Estimates for ideal, clean interfaces

{"formula": "BaF2(111) [Fm-3m] covered by Ta2Si(112) [I4/mcm]", "xc": "ML-r²SCAN+rVV10", "remark": "this method failed a lab check: work of separation", "interfacial work of separation [J/m^2]": 0.87}
{"formula": "CuGaSe2(101) [I-42d] covered by Ag(110) [Fm-3m]", "xc": "ML-r²SCAN+rVV10", "remark": "this method failed a lab check: work of separation", "interfacial work of separation [J/m^2]": 1.07}
{"formula": "Pb(001) on TiO2(110) (rutile structure)", "xc": "ML-r²SCAN+rVV10", "remark": "this method failed a lab check: a work of adhesion's change between two substrates", "interfacial work of separation [J/m^2]": 0.71}
{"formula": "R-3m NaTmS2(10-14) on R3m MoS2(0001)", "xc": "ML-r²SCAN+rVV10", "interfacial work of separation [J/m^2]": 0.34}
{"formula": "Li3NbO4(100) [I-43m] covered by VIr3(100) [Pm-3m]", "xc": "ML-r²SCAN+rVV10", "remark": "this method failed a lab check: work of separation", "interfacial work of separation [J/m^2]": 1.39}
{"formula": "K2PtS2(011) [Immm] covered by TiAl(110) [P4/mmm]", "xc": "ML-r²SCAN+rVV10", "remark": "this method failed a lab check: work of separation", "interfacial work of separation [J/m^2]": 0.7}
{"formula": "Al5C3N(0001) [P63/mmc] covered by Pm(0001) [P63/mmc]", "xc": "ML-r²SCAN+rVV10", "remark": "this method failed a lab check: work of separation", "interfacial work of separation [J/m^2]": 1.75}
{"formula": "Sr3SnO(100) [Pm-3m] covered by Ta5Si3(110) [I4/mcm]", "xc": "ML-r²SCAN+rVV10", "interfacial work of separation [J/m^2]": 1.97}
{"formula": "BaSb2O6(10-11) [P-31m] covered by ZrS3(001) [P21/m]", "xc": "ML-r²SCAN+rVV10", "interfacial work of separation [J/m^2]": 0.29}
{"formula": "P63/mcm Zr5Si3(10-10) on Pm-3m SrHg(110)", "xc": "ML-r²SCAN+rVV10", "interfacial work of separation [J/m^2]": 2.08}
{"formula": "Pnma Sr2Ge(001) on Pnma SrCaGe(001)", "xc": "ML-r²SCAN+rVV10", "interfacial work of separation [J/m^2]": 1.44}
{"formula": "Ti(0001) coating on W5Si3-structured W5Si3(101)", "xc": "ML-r²SCAN+rVV10", "remark": "this method has passed no lab check, and failed one on pairs that react", "interfacial work of separation [J/m^2]": 4.91}